Machine-learning estimates, not calculations

## film of cubic LuMg (100) on hexagonal ZrB2 (11-20)
ML-estimated r2SCAN+rVV10 results
ideal work of separation (W_sep): 3.9 J/m²

## Ce (001) in contact with TiAl-terminated antiperovskite-type Ti3AlC (111)
ML-estimated r2SCAN+rVV10 results
remark: this method has passed no lab check, and failed one on pairs that react
separation work: 2.8 J/m²

## P42/n Zr3Si(110) on Pm-3m VIr3(100)
ML-estimated r2SCAN+rVV10 results
ideal work of separation (W_sep): 5.7 J/m²

## film of cubic LaMg2 (110) on cubic RbMnF3 (100)
ML-estimated r2SCAN+rVV10 results
remark: this method failed a lab check: work of separation
ideal work of separation (W_sep): 2 J/m²

## film of tetragonal Mo3B2 (201) on orthorhombic Zn2SnO4 (010) [spinel (110)]
ML-estimated r2SCAN+rVV10 results
remark: this method failed a lab check: work of separation
ideal work of separation (W_sep): 3.2 J/m²

## film of rhombohedral B13C2 (01-12) on orthorhombic IrSi (011)
ML-estimated r2SCAN+rVV10 results
ideal work of separation (W_sep): 3.6 J/m²

## film of cubic Ba3SnO (111) on hexagonal Zr (0001)
ML-estimated r2SCAN+rVV10 results
ideal work of separation (W_sep): 2.2 J/m²

## CoAl (110) in contact with ilmenite-type MgTiO3 (0001)
ML-estimated r2SCAN+rVV10 results
remark: this method failed a lab check: a work of adhesion's change between two substrates
separation work: 0.8 J/m²